Estimates for ideal, clean interfaces

We ran ML-estimated r2SCAN+rVV10 on an AuZn (100)/Re (101̄0) junction and found that its work of separation is 3.28 J/m^2. When Fm-3m LaS(100) on P6/mmm AlB2(10-12) is calculated with ML-estimated r2SCAN+rVV10, the work of separation is 1.9 J/m^2. We ran ML-estimated r2SCAN+rVV10 on R-3m PtCoO2(11-20) on P63/mmc Hf3Al3C5(0001) and found that its work of separation is 3.51 J/m^2. When a TaP (001)/rhombohedral LaAlO₃ (011̄2) junction is calculated with ML-estimated r2SCAN+rVV10 (remark: this method failed a lab check: work of separation), the work of separation is 1.96 J/m^2. When a LiGa (111)/V₈N (100) junction is calculated with ML-estimated r2SCAN+rVV10, the work of separation is 2.79 J/m^2. We ran ML-estimated r2SCAN+rVV10 on P42/mnm RuO2(110) on P4/mbm YB4(001) and found that its work of separation is 4.55 J/m^2. We ran ML-estimated r2SCAN+rVV10 on a Bi (0001)/Ti₃AlN (110) junction and found that its work of separation is 2.58 J/m^2. When Fm-3m AcH2(110) on P63/mmc TaS2(0001) is calculated with ML-estimated r2SCAN+rVV10, the work of separation is 2.03 J/m^2.